Surrogate-model predictions for possibly hypothetical materials (not simulated directly)

ML-DFT (r2SCAN) predicts that monoclinic Ru3Sc4Ir4 in Cm has a plasma frequency of 3.29 eV.
ML-r²SCAN+rVV10 predicts that the (20-1) surface of Li2Y2FeS5 in P21/m has a surface energy per unit area of 0.60 J m-2.
ML-hybrid DFT (HSE06) predicts that rhombohedral K2RbBi3Te4Se2 in R-3m has a high-frequency dielectric constant ε_∞ of 9.7.
ML-DFT (r2SCAN) predicts that rhombohedral Y6MnAl2Ni9 in R-3m has a compression modulus of 107 GPa.